Approximate values: calculated results with some random noise added.

As for GaTe on HfSSe, the band offset CBM(GaTe) − CBM(HfSSe) with approximate r²SCAN+rVV10 with HSE06 band edges comes out at about 1.5 eV.
Note that the approximate DFT (r2SCAN) ΔG_seg at grain boundaries for the Ag(Hg) alloy at 650 K is 0.14 eV.
For a system consisting of a vacancy of O next to a vacancy of Y in cubic Y2O3 (Ia-3), the approximate DFT (r2SCAN) association energy (V_{O}²⁺ + V_{Y}³⁻ → (V_{O}-V_{Y})⁻, isolated defects minus complex) is 3.30 eV.
The approximate DFT (r2SCAN) number for the peak energy of the highest guest-atom jump of N-vacancy-assisted migration of N-site P in β-Si₃N₄ (singly positive) (remark: At the highest saddle the closed shell isn't the lowest electronic state) is 3.21 eV.
Next is an O-site vacancy (V_{O}) in cubic Y₂O₃ (Ia-3), where approximate PBE0 puts the acceptor ionization energy (0/-) at about 5.99 eV.
Based on approximate hybrid DFT (HSE06), the ΔE_seg (bulk Ge → interface) for the GaAs/Ge(110) heterojunction with Se replacing an interfacial Ge atom (1.46 x 10^14 cm^-2) is estimated at about -0.5 eV.
For Ca interstitial migration in rhombohedral LaAlO₃ (doubly positive), we find the approximate DFT (r2SCAN) upper limit of the migration energy for three-dimensional diffusion to be about 1.5 eV.
In this work, the peak energy of the highest guest-atom jump for Ta-vacancy-assisted migration of Ta-site Cr in bcc Ta at the approximate DFT (r2SCAN) level is 0.74 eV.
Our approximate r²SCAN+rVV10 estimate of the separation work for an orthorhombic Sr₂PdO₃ (001)/InSe (0001) (P-6m2) stack is 0.31 J m-2.
Checked the approximate hybrid DFT (HSE06) association energy (F_{O}⁺ + Sr_{Hf}²⁻ → (F_{O}-Sr_{Hf})⁻, isolated defects minus complex) for the F–Sr complex (F_{O}–Sr_{Hf}) in HfZrO₄ (Pc, alloy in an ordered configuration) and got about 0.80 eV.
